Note: every value here is a machine-learned estimate of the named method's result; none was calculated or measured. Some random noise has been added.

[surrogate HSE06] The association energy (energy released on pairing, with all species neutral) for In at a site normally held by Ge directly beside the N-on-Si substitution in SiGe is about 2.3 eV.
Based on surrogate r2SCAN, the work of separation after relaxation for Au(001) in contact with IrO2(110) (rutile structure) across an interface containing Zr at 13.8 atoms per nm² (remark: not checked against measurements) is estimated at 3.5 J/m².
The surrogate HSE06 prediction for the total binding energy (energy released on assembling the neutral cluster from isolated neutral defects) of a vacancy whose nearest neighbours include three N and one P in germanium is about 6.8 eV.
According to surrogate r2SCAN, the work of separation (relaxed separated slabs minus the joined interface, per unit area, with the impurity on its preferred side) for the In(101)/B-ended aluminium diboride-type VB2(0001) interface after the addition of an amount of H equivalent to 0.43 ML (remark: not checked against measurements) equals 0.64 J/m².
Density functional theory with surrogate r2SCAN puts the impurity-modified work of separation for Pd(001) bonded to ZrO2(-111) (baddeleyite structure) with 7.9e14 Cl atoms per square centimetre in between (remark: not checked against measurements) at about 0.1 J/m².
The segregation energy (best interface site versus semiconductor bulk, negative values favour pile-up) for HfC on Ge(111) with a substitutional Bi atom at the interface (remark: an idealized interface), according to surrogate r2SCAN, is -1.5 eV.
Question: For an interface holding a sheet density of 1.1e15 Ti atoms per cm² between Rh(001) and O-ended PdCoO2(0001) (delafossite structure) (remark: this method has passed no lab check, and failed one on pairs that react), what is the impurity-modified work of separation in surrogate r2SCAN+rVV10? Answer: 6.6 J/m2.
Using surrogate HSE06, we find that the vacancy-dopant cluster binding energy (amount by which the neutral cluster lies below all its isolated neutral parts) for a vacancy whose nearest neighbours include three Zn and one B in Si is 5.78 eV.
For reference, the surrogate r2SCAN segregation energy (negative when the best interface site is more stable than a site inside the semiconductor) for Ga occupying one Ge site at the interface that Ge(001) forms with Ga (remark: an idealized interface) is -0.2 eV.
Based on surrogate HSE06, the binding energy (drop in energy from two distant neutral defects to one neutral pair) for C at an interstitial site immediately neighbouring an extra Cr atom between lattice sites in CeO2 is estimated at 2.9 eV.
Within surrogate r2SCAN, the work of adhesion (energy per area to part the interface into relaxed surfaces, leaving the impurity where the energy is lower) for CuZn(110) on Sr2TiO4(001) (K2NiF4 structure) with an amount of O equivalent to 1/3 ML where the two meet (remark: not checked against measurements) comes to 0.6 J/m2.
Result for ZrO2 with substitutional Mg on the Zr site sitting right next to a single O interstitial (remark: all defects neutral), surrogate HSE06 level, defect-defect binding energy: 0.8 eV.
[surrogate r2SCAN] The separation energy per unit area (after relaxation, impurity kept on the side that minimizes the energy) for Si-ended V3Si(111) (A15 structure) covered first with Cr at 9.7 atoms per nm² and then with Ag(001) (remark: not checked against measurements) is about 2.0 J/m².
In this work, the binding energy (separated minus paired, all defects neutral) for an extra vanadium atom between lattice sites with the Cd_Si substitutional defect as its nearest neighbour in SiGe at the surrogate HSE06 level is about 1.9 eV.
